Surrogate-model predictions (not calculations)

Task: estimate the ML-DFT-r2SCAN result for Cs2CeCu3F12 [No. 92].
Answer: electronic permittivity by r2SCAN 2.73

Task: estimate the ML-DFT-HSE06 result for BeSb2O6 [P21/c].
Answer: electronic permittivity 3.74

Q: What does ML-DFT-HSE06 give for Mg3SiO5 [No. 160]?
A: The electronic permittivity is 2.69.

Task: estimate the ML-DFT-r2SCAN result for Na7CuSi8O8N8 [No. 1].
Answer: electronic permittivity by r2SCAN 3.11

Q: What does ML-DFT-r2SCAN give for Sc10TaNa9O40 [No. 3]?
A: The electronic permittivity by r2SCAN is 3.26.

Task: estimate the ML-DFT-r2SCAN result for SrZr2O5 [No. 63].
Answer: electronic permittivity by r2SCAN 3.80

Task: estimate the ML-DFT-r2SCAN result for Tc14Ge8B4O49 [Imma].
Answer: electronic permittivity 6.33

Task: estimate the ML-DFT-r2SCAN result for Hf3Zr9O23 [No. 1].
Answer: electronic permittivity 5.67

Q: What does ML-DFT-r2SCAN give for RbNH2SO3 [No. 2]?
A: The electronic permittivity is 2.28.

Q: What does ML-r²SCAN and r²SCAN+rVV10 give for copper(II) hexafluoroarsenate [No. 1]?
A: The electronic permittivity is 2.26.

Q: What does ML-DFT-HSE06 give for copper diselenite [No. 15]?
A: The electronic permittivity is 3.59.

Task: estimate the ML-DFT-r2SCAN result for BaAg2GeS4 [No. 136].
Answer: electronic permittivity 5.84

Q: What does ML-DFT-r2SCAN give for Bi2Mo2O9 [No. 10]?
A: The electronic permittivity by r2SCAN is 5.74.

Task: estimate the ML-DFT-r2SCAN result for Cd15Be4InS20 [P1].
Answer: electronic permittivity 5.98

Q: What does ML-DFT-HSE06 give for Mg3VSi3Se9 [R-3]?
A: The electronic permittivity is 5.97.

Q: What does ML-DFT-HSE06 give for CuRuF6 [No. 2]?
A: The electronic permittivity is 2.95.

Task: estimate the ML-r²SCAN and r²SCAN+rVV10 result for BaIn2Te2Se2 [Cccm].
Answer: electronic permittivity 6.43

Task: estimate the ML-DFT-r2SCAN result for Ag2GeTeS2 [No. 9].
Answer: electronic permittivity by r2SCAN 9.3

Task: estimate the ML-DFT-HSE06 result for SrMgMo4O14 [No. 2].
Answer: electronic permittivity 3.26

Q: What does ML-DFT-r2SCAN give for K3NaZr6Ti2N12 [No. 7]?
A: The electronic permittivity is 7.45.

Q: What does ML-DFT-r2SCAN give for magnesium silicon nitride [No. 33]?
A: The electronic permittivity by r2SCAN is 4.11.

Task: estimate the ML-DFT-HSE06 result for Na7O2Br3 [No. 139].
Answer: electronic permittivity 2.74

Task: estimate the ML-HSEsol result for LiSrAsS3 [No. 14].
Answer: electronic permittivity 5.04

Q: What does ML-DFT-HSE06 give for LuAgP4O12 [No. 14]?
A: The electronic permittivity is 2.63.

Task: estimate the ML-DFT-HSE06 result for K7Mg7ScCrCl27 [R3m].
Answer: electronic permittivity 2.67

Task: estimate the ML-DFT-HSE06 result for Cu9P5Rh6S20 [P-43m].
Answer: electronic permittivity 10.0

Q: What does ML-DFT-r2SCAN give for SbAsO4 [No. 33]?
A: The electronic permittivity by r2SCAN is 3.96.

Q: What does ML-DFT-r2SCAN give for TiPN3 [No. 15]?
A: The electronic permittivity is 9.7.

Q: What does ML-DFT-r2SCAN give for MgTiGe3O9 [No. 188]?
A: The electronic permittivity is 3.48.

Task: estimate the ML-DFT-r2SCAN result for Na3Be2Al3Se4S4 [No. 2].
Answer: electronic permittivity by r2SCAN 4.22

Q: What does ML-DFT-r2SCAN give for Sr2PO3F [Ibam]?
A: The electronic permittivity is 2.90.

Task: estimate the ML-DFT-r2SCAN result for actinium fluoride [No. 63].
Answer: electronic permittivity by r2SCAN 2.55